Values estimated by a neural network (not first-principles results).

1. Ba2NiH6(01-11) surface [P-3m1, trigonal], from the bulk band edges: ML-hybrid DFT (HSE06) IP 4.54 eV
2. Ag16Zn8TiSi7Se32 [I-4], (123) surface, from the bulk band edges: ML-DFT (r2SCAN) IP 5.87 eV
3. BaCdAsPtF11(001) surface [P-1, triclinic], from the bulk band edges: ML-hybrid DFT (HSE06) IP 8.52 eV
4. Pb2Pd(SeO3)3 [P-1], (010) surface, from the bulk band edges: ML-hybrid DFT (HSE06) IP 6.43 eV
5. Pd2W(CN)8 [I4/mcm], (211) surface, from the bulk band edges: ML-DFT (r2SCAN) IP 5.99 eV
6. SrCuSi4O10 [P4/ncc], (001) surface, from the bulk band edges: ML-hybrid DFT (HSE06) IP 5.38 eV
7. Sr4CoTaO8(101) surface [Cmmm, orthorhombic], from the bulk band edges: ML-hybrid DFT (HSE06) IP 5.20 eV
8. BeSiN2 [Pna21], (100) surface, from the bulk band edges: ML-DFT (r2SCAN) IP 6.96 eV
9. Y3AsSnS7(11-20) surface [P63, hexagonal], from the bulk band edges: ML-DFT (r2SCAN) IP 4.55 eV
10. Ca2La2O5(02-21) surface [P-3, trigonal], from the bulk band edges: ML-DFT (r2SCAN) IP 4.38 eV
11. ordered Sc0.4Ga0.6N(11-3) surface [P2/m, monoclinic], from the bulk band edges: ML-DFT (r2SCAN) IP 4.46 eV
12. Cr2SnSe5 [Cmc21], (010) surface, from the bulk band edges: ML-r²SCAN+rVV10 IP 5.53 eV
13. C5H6Br2S5(010) surface [P-1, triclinic], from the bulk band edges: ML-hybrid DFT (HSE06) IP 5.73 eV
14. LaCaPO [R-3m], (01-12) surface, from the bulk band edges: ML-DFT (r2SCAN) IP 3.56 eV
15. IrMo2F12 [P-1], (001) surface, from the bulk band edges: ML-r²SCAN+U+rVV10 IP 7.93 eV
16. AgAs13H8C13NF10(001) surface [P1, triclinic], from the bulk band edges: ML-hybrid DFT (HSE06) IP 5.89 eV
17. Sr2Lu2O5(101) surface [Pnma, orthorhombic], from the bulk band edges: ML-DFT (r2SCAN) IP 4.16 eV
18. BiIn2AlS6(001) surface [P21/m, monoclinic], from the bulk band edges: ML-hybrid DFT (HSE06) IP 6.62 eV
19. BaCoOSe(100) surface [Cmcm, orthorhombic], from the bulk band edges: ML-hybrid DFT (HSE06) IP 4.71 eV
20. KAcPo2(01-12) surface [R-3m, rhombohedral], from the bulk band edges: ML-DFT (r2SCAN) IP 4.76 eV
21. MgIn2Te4(103) surface [I-4, tetragonal], from the bulk band edges: ML-hybrid DFT (HSE06) IP 6.18 eV
22. Sr3P6O6N8 [P-3], (0001) surface, from the bulk band edges: ML-DFT (r2SCAN) IP 4.12 eV
23. BaO(101) surface [P42/mmc, tetragonal], from the bulk band edges: ML-DFT (r2SCAN) IP 2.98 eV
24. Gd2Po4O11(100) surface [C2/c, monoclinic], from the bulk band edges: ML-hybrid DFT (HSE06) IP 5.81 eV
25. InOF(100) surface [P21/c, monoclinic], from the bulk band edges: ML-DFT (r2SCAN) IP 8.24 eV
26. KNaGdTaO5(001) surface [P4/nmm, tetragonal], from the bulk band edges: ML-hybrid DFT (HSE06) IP 4.74 eV
27. Ag2AlO(BO3) [P21, monoclinic], (001) surface plane, from the bulk band edges: ML-hybrid DFT (HSE06) IP 6.81 eV
28. In2SiTe(001) surface [I-42d, tetragonal], from the bulk band edges: ML-hybrid DFT (HSE06) IP 4.81 eV
29. Ni3SrO4(201) surface [Cmmm, orthorhombic], from the bulk band edges: ML-DFT (r2SCAN) IP 3.84 eV
30. NaErS2(10-14) surface [R-3m, rhombohedral], from the bulk band edges: ML-DFT (r2SCAN) (remark: 4f levels left out) IP 5.44 eV
31. ZnSiO2(OH)2(10-1) surface [P2/c, monoclinic], from the bulk band edges: ML-r²SCAN+U IP 7.67 eV
32. Mg2PtO4(001) surface [P4322, tetragonal], from the bulk band edges: ML-DFT (r2SCAN) IP 5.55 eV